Learned estimates of DFT results (not first-principles results):

We ran ML-r2SCAN on Pd3Sb in Cmcm and found that its shear modulus is 33.6 GPa.